All results below come from a machine-learned surrogate that estimates what the named method would give; none is a calculation or measurement. Some random noise has been added.

The table lists the ML-HSE06 binding energy (positive if they attract) (between neutral defects) for a chlorine–lithium defect pair (Cl_i–Li_i) in monoclinic gallia as about 2.4 eV.
For the neutral-state binding energy of the Al adatom paired with Bi at a site normally held by Se at nearest-neighbour distance in monolayer MoSe2, ML-HSE06 yields 1.9 eV.
This section concerns the C–Fe complex (C_O–Fe_Ti) in rutile titania, whose binding energy (positive means attraction) for neutral pair from neutral constituents in ML-HSE06 is 2.1 eV.
Result for Nb on Si's site next to interstitial Al in α-quartz SiO2 (P3221), ML-HSE06 level, binding energy (positive if they attract) (between neutral defects): 1.4 eV.
If ML-HSE06 is used for the Br_N–S_i pair in β-Si3N4 (P6_3/m), the resulting binding energy for neutral defects (positive means attraction) is 4.9 eV.
Within the ML-HSE06 approximation, the defect-pair binding energy (all species neutral, positive for attraction) for substitutional Mg on the Te site adjacent to the Si-on-Te substitution in monolayer MoTe2 takes the value about 1.1 eV.
The table lists the ML-HSE06 pair binding energy for neutral defects (energy released on pairing) for the complex formed by a C interstitial and a Si-for-In substitution (C(i)–Si(In)) in InP (indium phosphide) as 1.7 eV.
Estimated complex binding energy for neutral defects (positive = bound) for the Se–P complex (Se_O–P_O) in hexagonal lanthanum oxide (P-3m1, #164) (ML-HSE06): -1.04 eV.
